Estimated by a model fitted to DFT

{"formula": "rock-salt TiN", "case": "Hf on the N site paired with a N vacancy", "xc": "ML-predicted r2SCAN", "migration enthalpy [eV]": 3.69}
{"formula": "rhombohedral LaAlO3", "sg": "R-3c", "case": "C_Al-Si_Al pair", "xc": "ML-estimated HSE06", "binding energy at E_F = the conduction band's bottom [eV]": 0.54}
{"formula": "monoclinic HfO2", "case": "C_Hf-S_O complex", "xc": "ML-predicted HSE06", "binding energy evaluated at the host's own trapped hole's level [eV]": 2.52}
{"formula": "rutile TiO2", "case": "one Mo atom in place of a host Ti atom adjacent to a single Ga atom replacing Ti", "xc": "ML-estimated HSE06", "association energy for Ga_Ti(0) + Mo_Ti(+2) → Ga_Ti–Mo_Ti(+2) [eV]": 0.13}
{"formula": "β-Ga2O3", "case": "-1 state of Ga-site Ta with an adjacent Ga vacancy", "xc": "ML-estimated r2SCAN", "long-range migration barrier [eV]": 2.7}
{"formula": "zinc-blende CdTe", "case": "single N atom replacing Te and C substituting for Te on neighbouring sites", "xc": "ML-predicted HSE06", "remark": "shallow levels aren't counted", "energy of the -1/-3 transition above the valence band top [eV]": 0.76}
{"formula": "zinc-blende SiGe", "sg": "F-43m", "case": "Co_i defect and the Sb_Ge substitutional defect on neighbouring sites, an ordered alloy", "xc": "ML-HSE06", "binding energy evaluated at mid-gap [eV]": -0.34}
{"formula": "wurtzite GaN", "sg": "P63mc", "case": "complex of a missing N atom and a Ga interstitial", "xc": "estimated HSE06", "pair binding energy at total charge -1 [eV]": 3.41}
{"formula": "4H-SiC", "case": "interstitial Co next to interstitial H", "xc": "ML-estimated HSE06", "charge-neutral pair binding energy [eV]": 2.56}
{"formula": "corundum (Al2O3)", "case": "Sn-on-Al substitution with the Ga_Al substitutional defect as its nearest neighbour", "xc": "ML-HSE06", "remark": "shallow levels aren't counted", "location of ε(-1/-3) above the valence band edge [eV]": 7.68}
{"formula": "In2O3", "sg": "Ia-3", "case": "Ga in interstitial configuration [+1], bixbyite", "xc": "ML-predicted r2SCAN", "migration energy [eV]": 0.97}
{"formula": "alpha-quartz SiO2", "case": "single K interstitial as a nearest neighbour of one Be atom in place of a host Si atom", "xc": "ML-predicted HSE06", "binding energy, neutral complex from neutral partners [eV]": 7.33}
{"formula": "alpha-CaF2", "case": "Te in place of one F atom paired with a Be interstitial", "xc": "ML-HSE06", "remark": "shallow levels aren't counted", "distance of the +2/+1 level below the conduction band [eV]": 6.46}
{"formula": "diamond cubic Si", "sg": "Fd-3m", "case": "B atom occupying a Si site paired with Pd in place of one Si atom", "xc": "estimated HSE06", "fixed-charge binding energy for B_Si(-1) + Pd_Si(+2) → B_Si–Pd_Si(+1) [eV]": 0.71}
{"formula": "alpha-quartz GeO2", "sg": "P3121", "case": "Li on Ge's site next to interstitial H", "xc": "surrogate HSE06", "reaction energy gain for Li_Ge(-2) + H_i(+1) → Li_Ge–H_i(-1) [eV]": 2.96}
{"formula": "Si2N2O", "sg": "Cmc21", "case": "Ga substituting for N next to interstitial H", "xc": "ML-predicted HSE06", "remark": "shallow levels aren't counted", "location of ε(+3/+2) above the valence band edge [eV]": 0.06}